Estimates from a network trained on simulations for real and hypothetical materials (not first-principles results):

When C on the O site in dimagnesium silicate (Imma) is calculated with ML-r2SCAN with HSE06 band edges (remark: further charges may be stable), the donor level (+1/0) above Ev is 2.75 eV. We ran ML-DD-RSH-CAM on a Li antisite on the Pu site in LiCaPuO5 (P-1) (remark: further charges may be stable) and found that its donor level (+1/0) above Ev is 2.01 eV. When Cl on the O site in Sr10V6As4O35 (P21) is calculated with ML-r2SCAN with HSE06 band edges (remark: further charges may be stable), the donor level (+1/0) above Ev is 2.83 eV. We ran ML-DFT-HSE06 on Ge on the Cd site in rubidium cadmium trichloride (Pnma) (remark: further charges may be stable) and found that its donor level (+1/0) above Ev is 1.99 eV. We ran ML-DD-RSH-CAM on vanadium on the Si site in ordered ZnSiAs1.5P0.5 (C2) (remark: further charges may be stable) and found that its donor level (+1/0) above Ev is 0.01 eV. We ran ML-r2SCAN+rVV10 with HSE06 band edges on Li on the Hg site in ordered Hg0.25Cd0.75S (P-43m) (remark: further charges may be stable) and found that its donor level (+1/0) above Ev is 0.11 eV. We ran ML-r2SCAN+rVV10 with HSE06 band edges on Al on the Te site in Sc2GeTe4 (C2/m) (remark: further charges may be stable) and found that its donor level (+1/0) above Ev is 0.46 eV. When Nb on Sn's site in Sn3N4 (Fd-3m) is calculated with ML-DFT-HSE06 (remark: further charges may be stable), the donor level (+1/0) above Ev is 1.60 eV. We ran ML-r2SCAN with HSE06 band edges on C on the O site in Pb15Zr16NbO48 (P1) (remark: further charges may be stable) and found that its donor level (+1/0) above Ev is 0.48 eV. When S on the As site in zinc diarsenide (P43212) is calculated with ML-DFT-HSE06 (remark: further charges may be stable), the donor level (+1/0) above Ev is 1.22 eV. We ran ML-DFT-HSE06 on vanadium on the Zn site in Mg2ZnO3 (P-3m1) (remark: further charges may be stable) and found that its donor level (+1/0) above Ev is 3.41 eV. When I on the O site in zinc orthosilicate-II is calculated with ML-DFT-HSE06 (remark: further charges may be stable), the donor level (+1/0) above Ev is 4.58 eV.